# Neural-network predictions for possibly hypothetical materials (not simulated directly)

With ML-r²SCAN, we obtain for Ca1 Y1 Zn1 (Amm2) a vibrational free energy (298 K) of -46 meV/atom. With ML-r²SCAN, we obtain for Mg1 Mo1 O4 (P21/c) a vibrational free energy (298 K) of 45 meV/atom. Calculations on Ba1 F4 Pd1 (P21/c) with ML-r²SCAN+rVV10 yield a vibrational free energy (298 K) of -5 meV/atom. Calculations on C8H10I4NiO6S2 (P-1) with ML-r²SCAN+rVV10 yield a vibrational free energy (298 K) of 138 meV/atom.